# Neural-network predictions for possibly hypothetical materials

| Crystal | Symmetry | Functional | Maximum magnetic moment on an individual atom [Bohr magnetons] |
|---|---|---|---|
| AuFe3 | P4/mmm | ML-r²SCAN | 3.02 |
| La2Mn2Al | C2/c | ML-r²SCAN | 3.9 |